| Crystal | Space group | Functional | Strongest infrared line's intensity [km/mol] |
|---|---|---|---|
| Ca2AsN3 | Cmc21 | ML-r2SCAN meta-GGA | 1129 |